Surrogate-model predictions

rhombohedral LaAlO3, complex of Ge substituting for Al and the Li interstitial at nearest-neighbour separation
functional: ML-predicted HSE06
remark: shallow levels aren't counted
distance of the +2/+1 level below the conduction band: 0.55 eV

wurtzite ZnO, hafnium replacing a zinc atom next to tin replacing a zinc atom
functional: ML-predicted HSE06
binding energy (attraction positive) for Hf_Zn(+2) + Sn_Zn(+1) → Hf_Zn–Sn_Zn(+3): -0.9 eV